# Values estimated by a neural network (not simulated directly)

* Ta2NiSi (Amm2): ML-r²SCAN incompressibility 234 GPa
* Pt₂ScBa₂ (Immm): ML-r²SCAN incompressibility 46.1 GPa
* GaSe₂Bi (P4/mmm): ML-r2SCAN+rVV10 incompressibility 66 GPa
* La₂SiPd₂Pt₉ (P312): ML-r²SCAN incompressibility 177 GPa
* Au₂W₁₀Pd₄Fe₁₈Ta₅ (Pmmm): ML-r²SCAN incompressibility 212 GPa
* Rh₂Sn₁₂Mn₄ScCe₃ (F4̄3m): ML-r²SCAN incompressibility 67 GPa
* Sc3RhSi4 (C2/m): ML-r²SCAN incompressibility 122 GPa
* In2Ga2SiTe4 (C2): ML-r2SCAN+rVV10 incompressibility 33.8 GPa
* Th₆NiSb₃Mo₃O₂₉ (P1): ML-r2SCAN+U incompressibility 124 GPa
* FeEu₈Sr₆O₁₆ (R3̄c): ML-r²SCAN incompressibility 101 GPa
* BiCaSrSbO₆ (R3): ML-r²SCAN incompressibility 117 GPa
* Ba₃O₂ (R3̄m): ML-r2SCAN+rVV10 incompressibility 26.8 GPa